YBiTe3 [R3m, No. 160]; ML-r2SCAN shifted to the HSE06 gap + spin-orbit coupling; energy at which direct absorption first reaches 1 per micrometre: 0.71 eV
BaLa2S4 [I-42d, No. 122]; ML-r2SCAN+rVV10 shifted to the HSE06 gap; energy at which direct absorption first reaches 1 per micrometre: 3.25 eV
CsTa2Ag2AsS11 [Cm]; ML-r2SCAN+rVV10 shifted to the HSE06 gap; energy at which direct absorption first reaches 1 per micrometre: 2.57 eV
Sr2Ca3Ta5Al5O25 [Pnma, No. 62]; ML-r2SCAN shifted to the HSE06 gap; energy at which direct absorption first reaches 1 per micrometre: 5.44 eV
Li6CuCl6F2 [P1, No. 1]; ML-r2SCAN shifted to the HSE06 gap; energy at which direct absorption first reaches 1 per micrometre: 3.49 eV
Cd2VBiO6 [Fm-3m]; ML-r2SCAN shifted to the HSE06 gap; energy at which direct absorption first reaches 1 per micrometre: 3.52 eV
CsMg2RhO4 [I212121, No. 24]; ML-r2SCAN shifted to the HSE06 gap; energy at which direct absorption first reaches 1 per micrometre: 2.70 eV
KTiTlCl6 [R3m, No. 160]; ML-r2SCAN+rVV10 shifted to the HSE06 gap; energy at which direct absorption first reaches 1 per micrometre: 3.02 eV